Predictions of a model fitted to DFT (not first-principles results):

When cubic lanthanum aluminate (110) covered by barium peroxide (001) is calculated with ML-r²SCAN+rVV10 with HSE06 band edges, the valence band offset of BaO₂ with respect to LaAlO₃ is 0.99 eV.
When hexagonal gallium nitride (101̄0) covered by trigonal lanthanum oxide (011̄1) is calculated with ML-r²SCAN+rVV10 with HSE06 band edges, the valence band offset of La₂O₃ with respect to GaN is -1.05 eV.
We ran ML-r²SCAN+rVV10 with HSE06 band edges on calcium fluoride (111) covered by KPrS₂(0001) (remark: 4f levels left out) and found that its valence band offset of KPrS₂ with respect to CaF₂ is 6.44 eV.
We ran ML-r²SCAN+rVV10 with HSE06 band edges on P21/c As2Se3(010) on Pm-3m LaAlO3(110) and found that its valence band offset of As₂Se₃ with respect to LaAlO₃ is 1.63 eV.
We ran ML-r²SCAN+rVV10 with HSE06 band edges on P21/m PbTi3O7(001) on I41/a CaWO4(101), fit 2 and found that its valence band offset of PbTi₃O₇ with respect to CaWO₄ is 1.30 eV.
When cadmium telluride (110) covered by lead iodide (0001) [4H polytype] is calculated with ML-r²SCAN+rVV10 with HSE06 band edges, the valence band offset of PbI₂ with respect to CdTe is -1.15 eV.
We ran ML-r²SCAN+rVV10 with HSE06 band edges on strontium tungstate (112) covered by SrGa₂Te₄(110) and found that its valence band offset of SrGa₂Te₄ with respect to SrWO₄ is 3.47 eV.
When nickel oxide (100) covered by silica(100) [I4̄2d] is calculated with ML-r²SCAN+rVV10 with HSE06 band edges, the valence band offset of SiO₂ with respect to NiO is -2.40 eV.
We ran ML-r²SCAN+rVV10 with HSE06 band edges on ceria(110) covered by lanthanum disilicate (011) and found that its valence band offset of La₂Si₂O₇ with respect to CeO₂ is -0.06 eV.
When SnF₃(100) covered by boron phosphide (100) is calculated with ML-r²SCAN+rVV10 with HSE06 band edges, the valence band offset of BP with respect to SnF₃ is 2.03 eV.
We ran ML-r²SCAN+rVV10 with HSE06 band edges on tantalum oxynitride (100) covered by molybdenum diselenide (0001) and found that its valence band offset of MoSe₂ with respect to TaON is 2.21 eV.
When CsLaS₂(0001) [R3̄m] covered by calcium telluride (100) is calculated with ML-r²SCAN+rVV10 with HSE06 band edges, the valence band offset of CaTe with respect to CsLaS₂ is -1.49 eV.
We ran ML-r²SCAN+rVV10 with HSE06 band edges on monoclinic gallium oxide (100) covered by rubidium pentasulfide (001) and found that its valence band offset of Rb₂S₅ with respect to Ga₂O₃ is 2.20 eV.
We ran ML-r²SCAN+rVV10 with HSE06 band edges on BaAgSb(101̄0) covered by cesium fluoride (110), lattice match 2 and found that its valence band offset of CsF with respect to BaAgSb is -5.19 eV.
We ran ML-r²SCAN+rVV10 with HSE06 band edges on P2/c ScTaO4(110) on F-43m BeS(110) and found that its valence band offset of ScTaO₄ with respect to BeS is -2.35 eV.
We ran ML-r²SCAN+rVV10 with HSE06 band edges on rhombohedral germanium telluride (112̄0) covered by thallium chloride (110) and found that its valence band offset of TlCl with respect to GeTe is -1.69 eV.